{"compound": "Hf(0001) on Pd2Si(0001) (Fe2P structure)", "method": "ML-r2SCAN+rVV10", "remark": "this method failed a lab check", "work of separation [J/m2]": 3.86}
{"compound": "Y2ZrS5", "space_group": "Cmcm", "method": "ML-r²SCAN", "K0 [GPa]": 62}
{"compound": "TiLi₁₆Si₇Se₂₄", "space_group": "#127", "method": "ML-r2SCAN+rVV10", "hole effective mass mh* [mₑ]": 1.80}
{"compound": "La3ZnSi3", "space_group": "Cmcm", "system": "(010) surface", "method": "ML-r²SCAN", "E_vac − EF [eV]": 2.35}
{"compound": "LiLu₃O₆", "space_group": "#2", "method": "ML-r²SCAN", "hole effective mass mh* [mₑ]": 3.00}
{"compound": "YLa₃S₆", "space_group": "#148", "system": "(0001) face", "method": "ML-r2SCAN+rVV10", "surface energy [J/m2]": 0.73}
{"compound": "TiIr₃/Si(110)", "method": "ML-r²SCAN", "interface energy [J/m2]": -0.25}
{"compound": "a-Si₂₂.₃Al₁₄.₂B₄.₁O₃₄.₅N₂₅", "method": "ML-r2SCAN+rVV10", "remark": "a learned potential made the glass", "E [GPa]": 153}